Estimates for ideal, clean interfaces

ML-estimated r²SCAN+rVV10 gives the Fe3Si(111)/Lu(0001) interface a work of separation of 3.4 J/m².
ML-estimated r²SCAN+rVV10 predicts that the Mo5Si3(110)/RuGa2(111) interface (remark: this method failed a lab check: work of separation) has a work of separation of 3.1 J/m².
ML-estimated r²SCAN+rVV10 predicts that the YMg(110)/Ag2ZnSnS4(001) interface (remark: this method failed a lab check: work of separation) has a work of separation of 2.2 J/m².
ML-estimated r²SCAN+rVV10 gives P42/mnm MnO2(110) on I-42d CuGaSe2(101) a work of separation of 1.2 J/m².
ML-estimated r²SCAN+rVV10 predicts that P63/mmc MnBi(10-10) on P3221 SiO2(01-11) (remark: this method failed a lab check: work of separation) has a work of separation of 0.6 J/m².
ML-estimated r²SCAN+rVV10 gives the Rb2PtC2(10-10)/Ca3Ti2O7(110) interface a work of separation of 0.7 J/m².
ML-estimated r²SCAN+rVV10 predicts that the SrGa4(112)/NaCl(100) interface (remark: this method failed a lab check: work of separation) has a work of separation of 0.3 J/m².
ML-estimated r²SCAN+rVV10 predicts that the Nb3Si2(110)/ThTe(110) interface has a work of separation of 2.6 J/m².
ML-estimated r²SCAN+rVV10 gives the Au(111)/YB6(111) interface (remark: this method has passed no lab check, and failed one on pairs that react) a work of separation of 1.5 J/m².
ML-estimated r²SCAN+rVV10 gives the CdZnTe2(100) [zincblende (110)]/cubic C(100) interface a work of separation of 2.8 J/m².
ML-estimated r²SCAN+rVV10 predicts that the LuMg(100)/HfB12(111) interface has a work of separation of 4.9 J/m².
ML-estimated r²SCAN+rVV10 predicts that the Ba(110)/N-terminated Ta2N(−12−11) interface (remark: this method has passed no lab check, and failed one on pairs that react) has a work of separation of 1.7 J/m².
ML-estimated r²SCAN+rVV10 predicts that Fm-3m Pd(100) on F-43m BeS(100) (remark: this method failed a lab check: work of separation) has a work of separation of 1.8 J/m².
ML-estimated r²SCAN+rVV10 predicts that the Al(100)/ScAl3(111) interface has a work of separation of 2.1 J/m².
ML-estimated r²SCAN+rVV10 predicts that the CdSnP2(100)/MgO(100) interface has a work of separation of 0.3 J/m².
ML-estimated r²SCAN+rVV10 gives the Ti2C(100)/Ni(110) interface a work of separation of 4 J/m².
ML-estimated r²SCAN+rVV10 predicts that the MgO2H2(0001)/hexagonal MoTe2(0001) interface has a work of separation of 0.2 J/m².
ML-estimated r²SCAN+rVV10 gives Pm-3m TaIr3(100) on P-31m BaSb2O6(10-12) (remark: this method failed a lab check: work of separation) a work of separation of 2.6 J/m².
ML-estimated r²SCAN+rVV10 predicts that the LiO(10-12)/BaSnO3(100) interface has a work of separation of 1.6 J/m².
ML-estimated r²SCAN+rVV10 gives Im-3m Mo(110) on P3121 BeF2(10-10) (remark: this method failed a lab check: work of separation) a work of separation of 0.8 J/m².
ML-estimated r²SCAN+rVV10 predicts that the Co2AlSi2(0001)/MgCu2(100) interface has a work of separation of 2.7 J/m².
ML-estimated r²SCAN+rVV10 predicts that the MoSi2(110)/Na2O(111) interface (remark: this method failed a lab check: work of separation) has a work of separation of 0.6 J/m².
ML-estimated r²SCAN+rVV10 predicts that the Ni3Si(111)/Bi4Se3(0001) interface has a work of separation of 1.3 J/m².
ML-estimated r²SCAN+rVV10 predicts that the MoB2(10-14)/HfTe3(001) interface has a work of separation of 1.3 J/m².